Surrogate-model predictions for materials that may not exist (not first-principles results).

[ML-r2SCAN+rVV10] bilayer FeS3 (remark: this method failed a lab check): work of separation = 0.450 J m-2
[ML-r2SCAN+rVV10] bilayer InS (remark: this method failed a lab check): work of separation = 0.244 J m-2
[ML-r2SCAN+rVV10] bilayer NiPO₃F (remark: this method failed a lab check): work of separation = 0.290 J m-2
[ML-r2SCAN+rVV10] bilayer Sb₂S₃ (remark: this method failed a lab check): work of separation = 0.291 J m-2
[ML-r2SCAN+rVV10] bilayer ThTe₂Br₂ (remark: this method failed a lab check): work of separation = 0.229 J m-2
[ML-r2SCAN+rVV10] bilayer MoTeSe₄ (remark: this method failed a lab check): work of separation = 0.312 J m-2
[ML-r2SCAN+rVV10] bilayer NiCe2N2S2 (remark: this method failed a lab check): work of separation = 0.397 J m-2
[ML-r2SCAN+rVV10] bilayer Sb2CS2 (remark: this method failed a lab check): work of separation = 0.320 J m-2
[ML-r2SCAN+rVV10] bilayer TaOsS₄ (remark: this method failed a lab check): work of separation = 0.362 J m-2
[ML-r2SCAN+rVV10] bilayer NbTiS₄ (remark: this method failed a lab check): work of separation = 0.349 J m-2
[ML-r2SCAN+rVV10] bilayer MnCl₂O₈ (remark: this method failed a lab check): work of separation = 0.209 J m-2
[ML-r2SCAN+rVV10] bilayer TaTe₄Cl (remark: this method failed a lab check): work of separation = 0.308 J m-2
[ML-r2SCAN+rVV10] bilayer Ta₂O₅ (remark: this method failed a lab check): work of separation = 0.434 J m-2
[ML-r2SCAN+rVV10] bilayer SrI₂ (remark: this method failed a lab check): work of separation = 0.180 J m-2
[ML-r2SCAN+rVV10] bilayer SrBr₂(H₂O)₂ (remark: this method failed a lab check): work of separation = 0.472 J m-2
[ML-r2SCAN+rVV10] bilayer TaTe₄I (remark: this method failed a lab check): work of separation = 0.289 J m-2
[ML-r2SCAN+rVV10] MnS₂ (1T polytype, 2 layers) (remark: this method failed a lab check): work of separation = 0.306 J m-2
[ML-r2SCAN+rVV10] bilayer InGeTe3 (remark: this method failed a lab check): work of separation = 0.264 J m-2
[ML-r2SCAN+rVV10] bilayer Li₃TeO₃(OH) (remark: this method failed a lab check): work of separation = 0.290 J m-2
[ML-r2SCAN+rVV10] bilayer CoNi₂S₂ (remark: this method failed a lab check): work of separation = 0.461 J m-2
[ML-r2SCAN+rVV10] bilayer SnI₂ (remark: this method failed a lab check): work of separation = 0.186 J m-2
[ML-r2SCAN+rVV10] bilayer ThTe₃ (remark: this method failed a lab check): work of separation = 0.294 J m-2
[ML-r2SCAN+rVV10] bilayer VCl₂ (remark: this method failed a lab check): work of separation = 0.203 J m-2
[ML-r2SCAN+rVV10] bilayer Zn₃In₂S₆ (remark: this method failed a lab check): work of separation = 0.501 J m-2